Machine-learning estimates, not calculations

baddeleyite-type HfO2, complex of a Si substitutional on Hf and a Sc substitutional on Hf by ML-hybrid DFT (HSE06) → complex binding energy (neutral defects, energy cost of separating the pair) 0.68 eV
4H-SiC (space group P6_3mc), complex of a S substitutional on Si and a Cr substitutional on C by ML-predicted hybrid DFT (HSE06) (remark: shallow levels aren't counted) → (3+/2+) CTL above the VBM 0.15 eV